Calculated results with some random noise added

## α-quartz silicon(IV) oxide, complex formed by a Ge substitutional on Si and a Ga substitutional on Si
approximate HSE06 results
transition level above valence band (+1/0): 0.16 eV

## HfSiO4 (space group I41/amd), Ti on Hf's site next to Y on Hf's site
approximate HSE06 results
transition level above valence band (-2/-3): 6.74 eV

## 4H-SiC (space group P63mc), C on Si's site next to interstitial O
approximate HSE06 results
remark: C_Si–O_i can rearrange into a lower defect; at or just beyond a band edge in HSE06
transition level above valence band (0/-2): 3.17 eV

## monoclinic hafnium(IV) oxide (space group P2_1/c, #14), complex formed by a Zr substitutional on Hf and a Ta substitutional on Hf
approximate HSE06 results
transition level above valence band (+1/0): 4.55 eV